Rough figures, taken from calculations and perturbed at random.

In approximate HSE, the ΔE_seg (Si0.5Ge0.5 bulk → interface) associated with substitutional Pb on Ge or Si sites at the Si0.5Ge0.5/Si(111) interface (1.95×10¹⁴ cm⁻²) (remark: the alloy is an ordered stand-in) is -0.14 eV.
The approximate r²SCAN result for the ΔE_seg (Al0.25Ga0.75N bulk → interface) of Sc in place of Al or Ga at the interface of Al0.25Ga0.75N on GaN(0001) (0.95×10¹⁴ per cm²) is 0.0 eV.
In approximate r²SCAN, the ΔE_seg (GaAs bulk → interface) associated with Fe in place of Al or Ga at the interface of AlAs on GaAs(001) (1.56×10¹⁴ per cm²) is 0.1 eV.
The approximate r²SCAN ΔE_seg (In0.5Ga0.5As bulk → interface) for substitutional Be on the Ga or In site at the In0.5Ga0.5As/InP(001) heterointerface (1.43×10¹⁴ cm⁻²) is about -0.1 eV.
Within the approximate HSE approximation, the ΔE_seg (Si0.5Ge0.5 bulk → interface) for substitutional Sb on Ge or Si sites at the Si0.5Ge0.5/Si(001) interface (1.69×10¹⁴ cm⁻²) (remark: the alloy is an ordered stand-in) takes the value about 0.02 eV.
Q: What is the approximate r²SCAN ΔE_seg (In0.5Al0.5As bulk → interface) for In0.5Al0.5As on In0.5Ga0.5As(001) with H incorporated interstitially at the interface (1.44×10¹⁴ cm⁻²)? A: -0.24 eV.
We consider Al0.25Ga0.75As on (001) GaAs with P substitution for As at the interface (1.56×10¹⁴ cm⁻²), for which the approximate r²SCAN ΔE_seg (GaAs bulk → interface) is about -0.03 eV.
Approximate r²SCAN | substitutional Sb on the As or P site at the In0.5Ga0.5P/GaAs(001) heterointerface (1.56×10¹⁴ cm⁻²) | ΔE_seg (GaAs bulk → interface) | about 0.02 eV
For reference, the approximate r²SCAN ΔE_seg (GaAs bulk → interface) for substitutional Si on the Al or Ga site at the Al0.25Ga0.75As/GaAs(001) heterointerface (0.78×10¹⁴ cm⁻²) is about -0.04 eV.
Applied to In0.5Al0.5P on (001) In0.5Ga0.5P with S substitution for P at the interface (1.55×10¹⁴ cm⁻²), approximate HSE gives the ΔE_seg (In0.5Al0.5P bulk → interface) as -0.01 eV.
Approximate HSE | substitutional Te on Ge or Si sites at the Si0.5Ge0.5/Si(001) interface (1.69×10¹⁴ cm⁻²) (remark: the alloy is an ordered stand-in) | ΔE_seg (Si0.5Ge0.5 bulk → interface) | about 0.01 eV
What does approximate r²SCAN give for the E_seg (from bulk Si) of substitutional Tl on Ge or Si sites at the Si0.5Ge0.5/Si(110) interface (1.19×10¹⁴ cm⁻²) (remark: the alloy is an ordered stand-in)? about -0.18 eV.
The short answer is that the approximate r²SCAN E_seg (from bulk Ge) for substitutional Tl on Ge or Si sites at the Ge/Si(001) interface (1.69×10¹⁴ cm⁻²) is 0.08 eV.
The approximate r²SCAN data give the ΔE_seg (Si0.5Ge0.5 bulk → interface) for substitutional Pb on Ge or Si sites at the Si0.5Ge0.5/Si(111) interface (1.95×10¹⁴ cm⁻²) (remark: the alloy is an ordered stand-in) as -0.08 eV.
If approximate r²SCAN is used for Pb substituting for Si at the interface between GaP and the Si(001) substrate (0.84×10¹⁴ cm⁻²), the resulting E_seg (from bulk Si) is -0.11 eV.
Approximate HSE | substitutional In on the Al or Ga site at the Al0.25Ga0.75N/GaN(0001) heterointerface (2.85×10¹⁴ cm⁻²) | ΔE_seg (Al0.25Ga0.75N bulk → interface) | about 0.1 eV
What does approximate r²SCAN give for the E_seg (from bulk Ge) of interstitial Na at the Ge/Si(111) interface (1.95×10¹⁴ cm⁻²)? about -0.09 eV.
